Machine-learning estimates, not calculations

estimated HSE06 predicts that the B_Hf-Co_i complex in polar orthorhombic HfO2 has a complex binding energy for total charge +2 of 2.49 eV.
ML-estimated HSE06 predicts that Si substituting for Hf paired with In occupying one Zr site at nearest-neighbour distance in Hf0.5Zr0.5O2 in hafnia's polar orthorhombic form, with Hf and Zr in alternate (001) planes has a complex binding energy, In_Zr(-1) + Si_Hf(-2) → In_Zr–Si_Hf(-3) of -0.07 eV.
surrogate HSE06 predicts that the Re_Al substitutional defect adjacent to the Nb_Al substitutional defect in 2H-AlN has a binding energy with the Fermi level at mid-gap of 0.09 eV.
estimated HSE06 predicts that As on O's site next to Sc on Al's site in alpha-Al2O3 in R-3c has an association energy for As_O(+2) + Sc_Al(0) → As_O–Sc_Al(+2) of 0.62 eV.
ML-estimated HSE06 gives Be occupying one Ga site immediately neighbouring one H atom in an interstitial position in wurtzite GaN a binding energy (positive if they attract) (Fermi level at the valence band's top) of 1.24 eV.
ML-estimated HSE06 predicts that F at an interstitial site with N at an interstitial site as its nearest neighbour in beta-Ga2O3 has a binding energy (positive if they attract) (F_i(0) + N_i(+2) → F_i–N_i(+2)) of 0.67 eV.
estimated HSE06 predicts that Sr on Si's site next to interstitial Li in α-quartz SiO2 has a charge-neutral pair binding energy of 7.1 eV.
surrogate HSE06 predicts that a single Fe interstitial in the first coordination shell of Zn substituting for Si in silicon has a neutral binding energy of 1.72 eV.